Surrogate-model predictions

monoclinic HfO2, extra Mn atom between lattice sites immediately neighbouring a single C atom replacing Hf / ML-HSE06 / association energy for C_Hf(0) + Mn_i(+4) → C_Hf–Mn_i(+4): 2.36 eV